Surrogate-model predictions

crystal, theory, remark, work of separation [J/m²]
P4/mmm CuAu(001) on Pnma SrH2(100), estimated r2SCAN+rVV10, this method failed a lab check: work of separation, 1.7